A fitted model's guesses for possibly hypothetical materials (not first-principles results):

Within ML-r²SCAN with HSE06 band edges, a Mo atom occupying a Mg lattice site (MoMg) in MgPdPt2O6 (Cmmm) (remark: further charges may be stable) is found to have a trap depth E_c − E_t (+1/0) of 0.63 eV. Pr3Tb3Tm2Br6 (Fmmm) was studied in ML-vdW-DF2, where its atomic volume equals 29.4 A^3/atom. Within ML-DFT-r2SCAN, CrSn4P2O7F2 (Imm2) is found to have a largest sphere-integrated spin magnetisation of 3.03 Bohr magnetons. Ba4ZrSe6 (R-3c) was studied in ML-DFT-HSE06, where its optical anisotropy Δn equals 0.040. Zr2TaGa (Pmmm) was studied in ML-DFT-r2SCAN, where its R(550 nm) equals 53.1 %. Within ML-r²SCAN+rVV10, La8Y2SnTe2Se7 (R-3m) is found to have an imaginary part of the interband dielectric function at 0.75 eV of 12.4. A neutral In-site vacancy (VIn) in NbIn16 (P21/m) (In-rich) was studied in ML-DFT-r2SCAN, where its ΔE_f without atomic relaxation equals 0.69 eV. Na2Ca3Si3O10 (P-1) was studied in ML-DFT-r2SCAN, where its predicted E_g^dir equals 5.20 eV. RbSrAu3 (Cmcm) was studied in ML-DFT-r2SCAN, where its optical dielectric constant (imaginary part, 633 nm) equals 10.2. AgMn2(PO4)3 (R-3c) was studied in ML-r²SCAN+U shifted to the HSE06 gap, where its predicted absorption onset relative to the band gap equals 0.099 eV. Ba8Sr9Zn6In15Ga4Si3 (P4/mmm) was studied in ML-DFT-r2SCAN, where its bare Drude plasma energy equals 2.29 eV. Within ML-r²SCAN with HSE06 band edges, LaPd5 on an AlP(001) substrate (remark: this method failed a lab check) is found to have a p-type barrier height of 1.51 eV.